Formula, Symmetry, Case, Method, Remark, Result
CdV on amorphous SiO2, -, -, ML-r2SCAN, a learned potential made the glass, unrelaxed Wad 0.21 J m⁻²
Al host with Na solute at T = 450 K, -, -, ML-r2SCAN, -, grain boundary segregation free energy -0.84 eV
FeRu/amorphous zirconia interface, -, -, ML-r2SCAN, a learned potential made the glass, unrelaxed Wad 2.12 J m⁻²
NiCu₂Cs₆Ge₂S₉, "Pmc2₁, no. 26", -, ML-r2SCAN+rVV10, -, mh 10.7 m₀
"Hg₀.₃₇₅Cd₀.₁₂₅Mg₀.₅Te/CdS₁₋ₓTeₓ (x = 0.875) heterojunction, strained to CdTe (110)", -, -, ML-HSE06+SOC, this method failed a lab check, conduction band offset Ec(CdS₀.₁₂₅Te₀.₈₇₅) − Ec(Hg₀.₃₇₅Cd₀.₁₂₅Mg₀.₅Te) -0.16 eV
Hf2(CN2)F6, P4/mbm, -, ML-r2SCAN, -, predicted band gap 3.63 eV
BiSeBr (001), "Pmmn, no. 59", -, ML-r2SCAN+rVV10, -, ionization potential 6.62 eV
Cd₂SeTe (001) covered by Au₃In, -, -, ML-r2SCAN, -, γ_int 0.37 J m⁻²
Ni₃Co₂Mn (112̄0), "P6̄2m, no. 189", -, ML-r2SCAN, -, surface energy per unit area 2.26 J m⁻²
NaGe₂₃O₄₇, "Pm, no. 6", -, ML-HSE06, -, predicted band gap 0.83 eV
"BaZrₓTi₁₋ₓO₃ (x = 0.75)/lead metastannate heterojunction, strained to KTaO₃ (001)", -, -, an ML model of a dielectric-dependent hybrid+SOC, this method failed a lab check, conduction band offset Ec(PbSnO₃) − Ec(BaZr₀.₇₅Ti₀.₂₅O₃) -0.55 eV
Na6AmO6, P-1, -, ML-r2SCAN+rVV10, -, B0 59 GPa
Na2Sc2ZrS6, C2/m, -, ML-r2SCAN, -, ε∞ 5.76
P42/mnm TiO2(110) on I-42d CuInS2(110), -, -, ML-r2SCAN+rVV10 with HSE06 band edges, -, valence band offset Ev(TiO₂) − Ev(CuInS₂) -2.32 eV
amorphous P59Ba23Mo18 oxide, -, -, ML-r2SCAN+rVV10, a learned potential made the glass, density (d) 3.86 g/cm^3
Ta₃LuO₉, "P2₁/m, no. 11", Mgᵢ center, "an ML model of the study of a defect (r2SCAN, against HSE06's band edges, with one trapped carrier's self-interaction removed)", further charges may be stable, mid-gap defect formation energy in the most favourable chemical-potential limit -2.49 eV
"cubic indium phosphide (111)A with a tetragonal tin monoxide (001) overlayer, fit 2", -, -, ML-r2SCAN+rVV10 with HSE06 band edges, -, valence band offset Ev(SnO) − Ev(InP) 0.38 eV
Ti₃Cd₂O₈, "C2/m, no. 12", "migration of the cadmium interstitial, ion charge: 2, path: the easiest", ML-r2SCAN+rVV10 on a learned potential's paths, -, E_mig 0.68 eV
niobium (110) on magnesium aluminate (001) (spinel type), -, -, ML-r2SCAN+rVV10, this method failed a lab check, work of separation 1.00 J m⁻²
Si0.09375Ge0.90625/Si on AlAs(110), -, -, ML-HSE06+SOC, this method failed a lab check, valence band offset Ev(Si₀.₀₉₃₇₅Ge₀.₉₀₆₂₅) − Ev(Si) 0.56 eV
Ir₄RuW₅, "P4/mmm, no. 123", -, ML-r2SCAN, -, room-temperature resistivity 10.0 μΩ·cm
C₃H₆O₂, "Pnma, no. 62", -, ML-HSE06, -, predicted band gap 7.03 eV
In0.375Al0.625Sb/In0.6875Al0.125Ga0.1875As on InP(001), -, -, ML-HSE06+SOC, this method failed a lab check, conduction band offset Ec(In₀.₆₈₇₅Al₀.₁₂₅Ga₀.₁₈₇₅As) − Ec(In₀.₃₇₅Al₀.₆₂₅Sb) -0.81 eV
amorphous Si60Y23Sc17 oxynitride with 30% N, -, -, ML-r2SCAN, a learned potential made the glass, predicted electronic gap counting tail states 3.44 eV